{"formula": "KAg3Mn(CN)6", "sg": "P312", "xc": "ML-r2SCAN meta-GGA", "effective hole mass [m_0]": 3.08}
{"formula": "NiAl(110) on WO3(010) (monoclinic tungsten trioxide structure)", "xc": "ML-r²SCAN+rVV10 with HSE06 band edges", "Schottky barrier height for electrons [eV]": -0.10}
{"formula": "LiZn(CO3)(OH)", "sg": "Pmn21", "case": "N on O's site", "xc": "ML-r²SCAN with HSE06 band edges", "remark": "further charges may be stable", "charge-state transition level (0/1-) referenced to the VBM [eV]": 2.95}
{"formula": "SrLaAlSiTe6Ir2", "sg": "P-1, #2", "xc": "ML-r²SCAN+rVV10", "modulus of elasticity in shear [GPa]": 26.6}
{"formula": "H24C17S2N10O9", "sg": "C2", "case": "(310) surface, from the bulk band edges", "xc": "ML-HSE06 hybrid DFT", "IP [eV]": 6.55}
{"formula": "Sr2AgZn4In3", "sg": "P-4m2, #115", "xc": "ML-HSE06 hybrid DFT", "estimated E_gap [eV]": 0.00}
{"formula": "BaCo4SnTe2Se4", "sg": "P3m1", "xc": "ML-HSE06 hybrid DFT", "estimated E_gap [eV]": 0.75}
{"formula": "interface of indium phosphide with Al0.1875Ga0.8125P0.75Sb0.25, pseudomorphic on AlAs(001)", "xc": "ML-HSE06 + SOC", "remark": "this method failed a lab check", "ΔEc (second layer relative to the first layer) [eV]": 0.37}